Surrogate-model predictions

Q: What does surrogate HSE06 give for the Ba_Zr-F_O complex in monoclinic ZrO2 (remark: shallow levels aren't counted)?
A: The +1/-1 level relative to the VBM is 1.44 eV.

Q: What does ML-predicted HSE06 give for a Ni atom at an interstitial site beside Pd at a Si site in diamond cubic Si (space group Fd-3m) (remark: shallow levels aren't counted)?
A: The E(0/-1) − E_VBM is 0.83 eV.